Within ML-r2SCAN+rVV10, SrNbO₃ (010) (Pnma) grown on TaN (100) (Fm3̄m), lattice match 2 (remark: this method failed a lab check) is found to have a work of separation W_sep of 2.3 J/m^2. Within ML-r2SCAN+rVV10, NdZn (110) (Pm3̄m) grown on Li₃N (101̄0) (P6/mmm) (remark: this method failed a lab check) is found to have a work of separation W_sep of 1.0 J/m^2. Within ML-r2SCAN+rVV10, Ni₃P (100) (I4̄) grown on PtGe (001) (Pnma) (remark: this method failed a lab check) is found to have a work of separation W_sep of 2.6 J/m^2. HfZrO₄ (001) (P2₁) [ferroelectric hafnia (100)] grown on CsAu (100) (Pm3̄m) was studied in ML-r2SCAN+rVV10 (remark: this method failed a lab check), where its work of separation W_sep equals 0.8 J/m^2. TbZn (110) (Pm3̄m) grown on SrIn₂P₂ (0001) (P6₃/mmc) was studied in ML-r2SCAN+rVV10 (remark: this method failed a lab check), where its work of separation W_sep equals 2.2 J/m^2. Within ML-r2SCAN+rVV10, CaCl₂ (010) (Pnnm) grown on Ba₂CaWO₆ (001) (I4/m) (remark: this method failed a lab check) is found to have a work of separation W_sep of 0.9 J/m^2. Within ML-r2SCAN+rVV10, YF₃ (010) (Pnma) grown on BaCdF₄ (010) (Cmc2₁) (remark: this method failed a lab check) is found to have a work of separation W_sep of 0.7 J/m^2. Within ML-r2SCAN+rVV10, Na (110) (Im3̄m) grown on B₆P (011̄2) (R3̄m) (remark: this method failed a lab check) is found to have a work of separation W_sep of 1.5 J/m^2. Te₂O₅ (001) (P2₁) grown on Ag₂O (100) (Pn3̄m) was studied in ML-r2SCAN+rVV10 (remark: this method failed a lab check), where its work of separation W_sep equals 1.0 J/m^2. Within ML-r2SCAN+rVV10, SiO₂ (101) (I4̄2d) grown on TaO₂ (110) (P4₂/mnm) (remark: this method failed a lab check) is found to have a work of separation W_sep of 2.4 J/m^2. Within ML-r2SCAN+rVV10, Im-3m Na(110) on P63/mmc K3Bi(0001) (remark: this method failed a lab check) is found to have a work of separation W_sep of 0.3 J/m^2. VRh₃ (111) (Pm3̄m) grown on Ni (111) (Fm3̄m) was studied in ML-r2SCAN+rVV10 (remark: this method failed a lab check), where its work of separation W_sep equals 5.0 J/m^2. Ni₂Si (001) (Pnma) grown on Ti₂C (100) (Fd3̄m) was studied in ML-r2SCAN+rVV10 (remark: this method failed a lab check), where its work of separation W_sep equals 3.8 J/m^2. CuSe₂ (010) (Pnnm) grown on CaPtO₃ (110) (Cmcm) was studied in ML-r2SCAN+rVV10 (remark: this method failed a lab check), where its work of separation W_sep equals 1.3 J/m^2. Within ML-r2SCAN+rVV10, P-3m1 HfS2(0001) on Pn-3m Cu2O(111) (remark: this method failed a lab check) is found to have a work of separation W_sep of 0.7 J/m^2. Within ML-r2SCAN+rVV10, ZnTe (100) (F4̄3m) grown on Cu₂HgGeS₄ (001) (I4̄2m) (remark: this method failed a lab check) is found to have a work of separation W_sep of 0.9 J/m^2.